## Cd2SiO4 (Pnma)
ML-DFT (r2SCAN) results
remark: without LO-TO splitting
top zone-centre optical mode: 962 cm-1

## RuTi3C (P4/mmm), (101) facet
ML-DFT (r2SCAN) results
work function Φ: 3.81 eV

## Ga3In4Zn2C2N11 (R3m)
ML-HSEsol results
formation energy per atom: -0.11 eV atom⁻¹

## MoY2C2 (Pnma)
ML-r2SCAN, quasi-harmonic to first order results
average linear CTE at 300 K (r2SCAN): 6.4 ppm/K

## C5H3CuN5Ga2 (C2/c)
ML-r2SCAN+rVV10 results
valence-band hole effective mass: 11.8 mₑ

## Li2CeS3 (C2/c), La on Ce's site
ML-r2SCAN with HSE06 band edges results
remark: further charges may be stable
trap level Et − Ev (+1/0): 0.45 eV

## Pm-3m NiAl(110)/I4/mmm WSi2(110) interface
ML-r2SCAN+rVV10 results
remark: this method failed a lab check
ideal work of separation (W_sep): 3.61 J/m²

## ZnWGaOx glass (Zn:W:Ga = 39:39:22)
ML-r2SCAN+rVV10 results
remark: a learned potential made the glass
formation energy per atom: -2.02 eV atom⁻¹

## BeTa2SrSb2O12 (I-4), evaluated at temperature T = 300 K
ML-DFT (r2SCAN) results
lattice thermal conductivity without isotope scattering: 4.8 W/(m K)

## La2ZnO4 (Fd-3m), (110) facet, from the bulk band edges
ML-hybrid DFT (HSE06) results
E_vac − E_VBM: 5.14 eV

## Al3Nb4Ta3Zr6C8 (P4/mmm)
ML-DFT (r2SCAN) results
estimated Eg: 0.00 eV

## In0.0625Al0.625Ga0.3125As–Al0.4375Ga0.5625As0.8125P0.1875 heterointerface, pseudomorphic on GaAs(110)
ML-HSE06 + spin-orbit coupling results
remark: this method failed a lab check
ΔEc (Al0.4375Ga0.5625As0.8125P0.1875 relative to In0.0625Al0.625Ga0.3125As): 0.06 eV